Neural-network predictions for possibly hypothetical materials (not first-principles results)

1. Ag1 Br3 Ga1 I1 (space group P1): ML-r2SCAN + SOC r2SCAN-calculated gap including spin-orbit effects 2.87 eV